Estimates, from a fitted model

Columns: ML-estimated volume per atom [Å³/atom]; ML-estimated enthalpy of formation from the elements [eV atom⁻¹]; ML-estimated volume modulus [GPa]
Bi2Te2MoO12 13.37, -1.4, 74
PrCu2Ir 17.38, -0.32, 116
Hf13Ca 23.1, -0.04, 99
Cs2Y4S7 27.9, -2.3, 47.2
Cs4Ru2Br10O (Pbca) 34.8, -1.3, 11.2
HoV3C 14.54, -0.39, 144
C8H8Hg2O4W 11.90, -0.28, 15.4
KBa4Pd3S10Cl (P63, No. 173) 25.8, -1.4, 39.4
KSc2F7 14.02, -4.0, 65
Bi14PtBr16 33.5, -0.56, 22.4
Zn2FeH4O5 9.24, -1.4, 74
La2NiCuO6 11.62, -2.4, 154
La0.4Sb0.5Mn0.5Co0.6O3.09 11.55, -2.2, 158
K3LaAs1.9P0.1O8 15.95, -2.4, 53
Ba2La2CoW2O12 13.42, -2.9, 121
Ca4Al2H22CrO20 (P1, No. 1) 8.72, -1.8, 44.8
LuAu5 18.35, -0.41, 137
Tl2Mo3Se6 (C2/c, No. 15) 23.0, -0.56, 52
KZnC3N3 20.5, -0.08, 16.1
BaSr2MgSi2O8 (P-3m1, No. 164) 13.13, -3.4, 106
K2TiTe3O12 14.34, -1.7, 75
RbInSiO4 15.27, -2.5, 67
CuAg5C2ClO4 15.05, -0.51, 48.6
Cs2SrMo2O8 19.63, -2.4, 30.7
Ag3SbSe4 26.0, -0.15, 38.7
Ta3Ga6Ag2Au3 16.68, -0.18, 144
In2Si2Ag4S9 22.2, -0.58, 53
CCeOP 17.36, -1.8, 74
Ba6Co3Ge6O5 21.6, -1.5, 62
MnHgSeBr 27.1, -0.69, 26.8
Sb2SeI2O 29.2, -0.59, 20.5
LiSi2H3S6 19.70, -0.69, 16.7